# Learned estimates of DFT results for real and hypothetical materials (not calculations)

Compound  Space group  Theory  Formation energy [eV/atom]
Ca₄RuZn  No. 15  ML-DFT-r2SCAN  -0.06
Y₆NiRh  No. 26  ML-DFT-r2SCAN  -0.35
Sc₃SbS₃  No. 214  ML-DFT-r2SCAN  -1.85
ordered HfZrSi₀.₅Ge₀.₅N₃  No. 123  ML-DFT-r2SCAN  -1.34
BaZnGa₂Au₆Se₄S₄  No. 2  ML-r2SCAN+rVV10  -0.58
Sr₃Ag  No. 221  ML-DFT-r2SCAN  -0.08
Li₆GdLuP₄  No. 164  ML-DFT-r2SCAN  -1.12
MgCr₂Si  No. 194  ML-DFT-PBEsol  0.03